formula & space group & system & method & remark & result \\
\hline
Bi7Ta3O18 & P1 & Cl on O's site & ML-r2SCAN with HSE06 band edges & further charges may be stable & (+1/0) defect level above the top of the valence band 3.13 eV \\
Ti2SbAu3 & #65 & - & ML-r2SCAN & - & bare plasma frequency ω_pl 3.29 eV \\
YMnNiGe2 & I-4m2 & - & ML-r2SCAN & - & bulk elastic modulus 108 GPa \\
Si & #227 & H interstitial defect (H_i), under the most favorable growth conditions for the defect & ML-r2SCAN with HSE06 band edges & further charges may be stable & defect formation enthalpy with the Fermi energy at midgap 2.14 eV \\